Machine-learning estimates, not calculations

Calculations on the monoclinic Ir4Si5(001)/bcc Li(110) interface with ML-r²SCAN+rVV10 yield a separation work of 2.6 J m-2.
With ML-r²SCAN+rVV10, we obtain for the trigonal Ag2F(10-10)/L21 Co2FeAl(110) interface a separation work of 2.1 J m-2.
Calculations on P63/mcm Zr5Ge3(10-10) on I4/mmm XeF2(101) with ML-r²SCAN+rVV10 (remark: this method failed a lab check: work of separation) yield a separation work of 5.6 J m-2.
Calculations on the hexagonal Be(0001)/rhombohedral MoS2(0001) interface with ML-r²SCAN+rVV10 (remark: this method failed a lab check: work of separation) yield a separation work of 0.3 J m-2.